Note: every value here is a machine-learned estimate of the named method's result; none was calculated or measured. Some random noise has been added.

Checked the ML-estimated HSE06 pair dissociation energy (energy needed to split the neutral pair into isolated neutral defects) for germanium containing Br at a site normally held by Ge and Na at an interstitial site as nearest neighbours and got 1.60 eV.
The table lists the ML-estimated HSE06 pair dissociation energy (energy needed to split the neutral pair into isolated neutral defects) for the Ta_Si substitutional defect paired with Se on a host lattice site at nearest-neighbour distance in Si as 1.35 eV.
Here the defect binding energy (pair and separate parts all uncharged, positive means bound) for a vacant Si site directly beside the Mn_Ge substitutional defect in SiGe, ordered as zinc blende (the real alloy is random) is given by ML-estimated HSE06 as about 1.8 eV.
Result for the nearest-neighbour pair of the Mo_Si substitutional defect and the Se-on-Si substitution in silicon, ML-estimated HSE06 level, pair binding energy (energy of the isolated neutral defects minus that of the neutral pair): 1.7 eV.
